ML-r²SCAN gives In in Ti at 750 K a free energy of segregation to grain boundaries of -0.2 eV.
ML-r²SCAN predicts that I in Ru at 600 K has a free energy of segregation to grain boundaries of -1.4 eV.
ML-r²SCAN gives Os solute in Ta at 650 K a free energy of segregation to grain boundaries of -0.4 eV.
ML-r²SCAN predicts that As in Ti at 550 K has a free energy of segregation to grain boundaries of -0.5 eV.
ML-r²SCAN predicts that Pd solute in Ir at 400 K has a free energy of segregation to grain boundaries of -0.4 eV.
ML-r²SCAN gives Li solute in Ru at 500 K a free energy of segregation to grain boundaries of -0.5 eV.
ML-r²SCAN predicts that C in Al at 450 K has a free energy of segregation to grain boundaries of -0.5 eV.
ML-r²SCAN gives Zr in Co at 600 K a free energy of segregation to grain boundaries of -1.0 eV.
ML-r²SCAN predicts that F solute in Ti at 450 K has a free energy of segregation to grain boundaries of -0.2 eV.
ML-r²SCAN gives Li solute in Al at 500 K a free energy of segregation to grain boundaries of -0.2 eV.
ML-r²SCAN predicts that Zn solute in Ru at 600 K has a free energy of segregation to grain boundaries of -0.5 eV.
ML-r²SCAN gives Nb solute in Pt at 600 K a free energy of segregation to grain boundaries of -0.1 eV.
ML-r²SCAN predicts that Zr solute in Ni at 700 K has a free energy of segregation to grain boundaries of -1.1 eV.
ML-r²SCAN predicts that K solute in W at 500 K has a free energy of segregation to grain boundaries of -2.7 eV.
ML-r²SCAN predicts that Be solute in Al at 850 K has a free energy of segregation to grain boundaries of -0.4 eV.
ML-r²SCAN gives Tl solute in Cu at 500 K a free energy of segregation to grain boundaries of -0.8 eV.
ML-r²SCAN predicts that P in Cu at 750 K has a free energy of segregation to grain boundaries of -0.8 eV.
ML-r²SCAN predicts that Hf in Cu at 700 K has a free energy of segregation to grain boundaries of -0.8 eV.
ML-r²SCAN gives Na in Rh at 750 K a free energy of segregation to grain boundaries of -0.7 eV.
ML-r²SCAN predicts that N in Mo at 550 K has a free energy of segregation to grain boundaries of -2.2 eV.
ML-r²SCAN gives Zr solute in Ni at 400 K a free energy of segregation to grain boundaries of -1.2 eV.
ML-r²SCAN predicts that As in Ru at 600 K has a free energy of segregation to grain boundaries of -1.0 eV.
ML-r²SCAN predicts that Re in Ti at 900 K has a free energy of segregation to grain boundaries of -0.4 eV.
ML-r²SCAN gives La solute in Al at 500 K a free energy of segregation to grain boundaries of -1.8 eV.